A machine-learned model estimated all of the following values to approximate the stated functional; they are not calculations or measurements. Some random noise has been added.

Q: What is the ML-r2SCAN segregation energy for the Ag interstitial at the boundary between Si(111) and a film of ZrCu5 (remark: an idealized interface)? A: -2.15 eV.
Applied to the nearest-neighbour configuration of the Fe adatom and the Sr_Mo substitutional defect in monolayer MoSe2, ML-HSE06 gives the binding energy (separated minus paired, all defects neutral) as 1.9 eV.
The ML-HSE06 number for the interstitial trapping energy of the B4V complex in silicon with the O interstitial attached (remark: all defects neutral) is 2.0 eV.
Entry for the nearest-neighbour configuration of the O_i defect and the B_Ga substitutional defect in InGaZnO4: ML-HSE06 pair binding strength (energy by which the neutral pair lies below its separate neutral constituents) = about 0.91 eV.
ML-HSE06 puts the neutral-state binding energy for a defect pair in fluorite CaF2 with a single Sn atom replacing Ca next to Ti occupying one Ca site at 1.06 eV.
